formula; theory; remark; result
InAs/In0.4375Al0.5625As0.875Sb0.125 heterojunction, coherently strained to (001)-oriented InAs; ML-HSE06+SOC; this method failed a lab check; valence band lineup (InAs measured from In0.4375Al0.5625As0.875Sb0.125) 0.0 eV
amorphous SiO2-Sc2O3-Ta2O5 (molar ratio 54:24.1:21.9); ML-r2SCAN meta-GGA; a learned potential made the glass; formation energy per atom (ΔEf) -3.1 eV/atom